a-Si-Mg-O-N (cation ratio Si:Mg = 94:6, N/(N+O) = 0.26) by ML-r2SCAN meta-GGA (remark: a learned potential made the glass) => zero-frequency dielectric constant 5.30
a-Hf-La-Sc-O-N (cation ratio Hf:La:Sc = 63:19:18, N/(N+O) = 0.5) by ML-r2SCAN meta-GGA (remark: a learned potential made the glass) => zero-frequency dielectric constant 24.7
a-TiBiTaOx (Ti:Bi:Ta = 38:31:31) by ML-r2SCAN meta-GGA (remark: a learned potential made the glass) => zero-frequency dielectric constant 27.0
a-GeGaOx (Ge:Ga = 75:25) by ML-r2SCAN meta-GGA (remark: a learned potential made the glass) => zero-frequency dielectric constant 7.03